Neural-network predictions for materials that may not exist

With ML-DFT-r2SCAN, we obtain for La5RuZn2 (Pbam) a bulk modulus of 42 GPa.
With ML-DFT-r2SCAN, we obtain for the Cu host with Ca solute at T = 750 K a free energy of segregation to grain boundaries of -1.3 eV.